A machine-learned model estimated all of the following values to approximate the stated functional; they are not calculations or measurements. Some random noise has been added.

Entry for Mo(110) on Ta3N5(110) (pseudobrookite structure) with an amount of N equivalent to 1/2 ML trapped beneath the film (remark: not checked against measurements): surrogate r2SCAN relaxed separation work (lower of the values for leaving the impurity on the film or on the substrate) = 1.27 J/m².
Turning to an interface between ErZn12 and SiGe(110) containing Zn on a host lattice site (remark: an idealized interface), the surrogate r2SCAN solute segregation energy (energy with the dopant at its preferred interface site less that with it in the semiconductor) amounts to -1.1 eV.
Result for SiGe, ordered as zinc blende (the real alloy is random) with interstitial Hf sitting right next to the Sc_Si substitutional defect, surrogate HSE06 level, neutral binding energy (referenced to the two isolated neutral defects, positive if pairing is favoured): 1.50 eV.
Our surrogate HSE06 estimate of the neutral binding energy (referenced to the two isolated neutral defects, positive if pairing is favoured) for S at an interstitial site in the first coordination shell of the Na_Ge substitutional defect in SiGe is 3.3 eV.
